# Output of a DFT surrogate for possibly hypothetical materials (not calculations)

Y$_2$MnPdC (No. 123) | ML-r²SCAN | E$_{form}$ -0.54 eV per atom
Mg$_3$Al$_2$S$_6$ (No. 139) | ML-GW (G₀W₀@r2SCAN) | predicted E$_{gap}$ 3.17 eV
K2NbI4F2 (I4/mmm), (101) surface | ML-r²SCAN | E$_{ads}$(O) from r2SCAN 1.22 eV
amorphous Ga70Zn19W11 oxide | ML-r2SCAN+rVV10 (remark: a learned potential made the glass) | ΔE$_{form}$ -1.97 eV per atom
ZnBAsSe (No. 160), silicon substituting for boron, Δμ at the growth limit of lowest defect ΔH$_f$ | ML-r2SCAN with HSE06 band edges (remark: further charges may be stable) | defect formation energy E^f for a mid-gap Fermi level 1.55 eV
Hf$_3$Ti$_2$NbN$_6$ (No. 8) | ML-r²SCAN | Drude plasma frequency 5.25 eV
Pb$_5$SnS$_6$ (No. 12) | ML-r2SCAN+rVV10 | hole effective mass m$_h$* 0.153 m_e
Y$_3$NiZn$_2$Al$_3$ (No. 189), (10$\bar{1}$0) slab | ML-BEEF-vdW, on RPBE's structures | S adsorption energy (BEEF-vdW) -3.17 eV
1L MoSSe (Se side down) on a VS$_2$ electrode | ML-r2SCAN+rVV10 with HSE06 band edges (remark: this method failed a lab check) | n-type barrier height 1.66 eV
Sc$_3$B (No. 225) | ML-r²SCAN | orientation-averaged linear expansion coefficient α(300 K) 9.9 ×10⁻⁶ K⁻¹
Co(0001)/BaO(001) (rock salt structure) stack | ML-r2SCAN+rVV10 with HSE06 band edges | n-type barrier height 1.30 eV
RbPrSnTeS$_2$ (No. 156) | ML-r2SCAN+rVV10 (remark: 4f levels left out) | predicted E$_{gap}$ 1.36 eV